# ML estimates for possibly hypothetical materials (not first-principles results)

compound & space group & case & theory & remark & result \\
\hline
TiAl₃(112) [I4/mmm] on a Ga₂Te₅(121) [I4/m] substrate & - & - & ML-r²SCAN+rVV10 & this method failed a lab check & work of interfacial separation 1.42 J/m^2 \\
Al₂AsP & P4̄m2, tetragonal & - & ML-r2SCAN & - & α_V/3 at 300 K 3.9 ×10⁻⁶ K⁻¹ \\
LaAt₂Br & Cmcm, orthorhombic & - & ML-r²SCAN+rVV10 & - & electron effective mass m* 2.35 m₀ \\
Li2GaBS4 & I-4 & - & ML-r²SCAN+rVV10 & - & electron effective mass m* 0.58 m₀ \\
BiAl₀.₅Sc₀.₅O₃/Sr₀.₅Ca₀.₅Sn₀.₂₅Ti₀.₇₅O₃ heterojunction, pseudomorphic on BiAl₀.₅Sc₀.₅O₃(001) & - & - & an ML model of a dielectric-dependent hybrid + spin-orbit coupling & this method failed a lab check & valence band offset of BiAl₀.₅Sc₀.₅O₃ with respect to Sr₀.₅Ca₀.₅Sn₀.₂₅Ti₀.₇₅O₃ 1.16 eV \\
Nd₂O₂S(011̄1) [P3̄m1] grown on Ca₂ZnN₂(001) [I4/mmm] & - & - & ML-r²SCAN+rVV10 with HSE06 band edges & 4f levels left out & valence band offset of Nd₂O₂S with respect to Ca₂ZnN₂ -1.85 eV \\
Ca₃Au₃Zn₂ & P6̄2m, hexagonal & - & ML-r2SCAN & - & formation enthalpy -0.63 eV atom⁻¹ \\
Sr₃CaBe₂Te₆ & Cc, monoclinic & temperature: 300 & ML-r2SCAN & - & r2SCAN-BTE orientationally averaged lattice thermal conductivity at 300 K in the isotopically pure limit 0.87 W/m·K \\
Ba₂Ge & Pnma, orthorhombic & Ga dopant on a Ge site & ML-DD-RSH-CAM & further charges may be stable & (0/1−) charge transition level above the VBM 0.26 eV \\
a-Si₀.₆₇Al₀.₂₇B₀.₀₆ON₀.₅₆ & - & - & ML-r²SCAN with HSE06's shift & a learned potential made the glass; this method failed a lab check & estimated Tauc band gap 5.43 eV \\
Mg₆Se₅S & I4̄, tetragonal & - & ML-r²SCANh & without LO-TO splitting & highest optical phonon frequency at Γ 337 cm-1 \\
IrSi on ZnO(0001̄) & - & - & ML-r²SCAN with HSE06 band edges & this method failed a lab check & φ_Bn 0.21 eV \\
Mg₃In₂S₆ & R3, rhombohedral & S antisite on the In site, growth conditions giving the lowest defect formation energy & ML-r²SCAN+rVV10 with HSE06 band edges & further charges may be stable & midgap formation energy 2.07 eV \\
a-Ge₆₄S₃₂Si₄ & - & - & ML-r²SCAN+D3 & a learned potential made the glass & energy of formation -0.09 eV atom⁻¹ \\
crystalline BeOs/a-Al₂O₃ gate stack & - & - & ML-r2SCAN & a learned potential made the glass & unrelaxed work of separation 2.33 J/m^2 \\
Cu₂Al₂Te₃S & C2, monoclinic & - & ML-r2SCAN & - & r2SCAN-BTE orientationally averaged lattice thermal conductivity at 300 K in the isotopically pure limit 7.2 W/m·K \\
RbScF₄ & C2/c, monoclinic & Sc/Rb site exchange, charge: 0 & ML-r2SCAN & - & formation energy of a close antisite pair 2.87 eV \\
Ca₆As₂ON & P4/mmm, tetragonal & - & ML-r2SCAN & - & G 49 GPa \\
Na₂SrBi₂Nb₄O₁₅ & R3̄, rhombohedral & - & ML-r2SCAN & - & r2SCAN-BTE orientationally averaged lattice thermal conductivity at 300 K in the isotopically pure limit 1.36 W/m·K \\
InN & Fm-3m & Te on N's site & ML-HSE06 & further charges may be stable & (1+/0) charge transition level above the VBM 1.09 eV \\
SrAlN₂ & P3̄m1, trigonal & neutral N monovacancy, N-rich regime & ML-r2SCAN & - & E_f 0.10 eV \\
CaZnAs2O7 & P21/c & - & ML-r²SCAN and HSE06 & - & static dielectric constant ε_0 9.0 \\
ZrSiS/ZrS₃ monolayer & - & - & ML-r²SCAN+rVV10 & - & unrelaxed work of separation W_sep 0.31 J/m^2 \\
crystalline Y on amorphous ZrO2 & - & - & ML-r2SCAN & a learned potential made the glass & unrelaxed work of separation 5.00 J/m^2 \\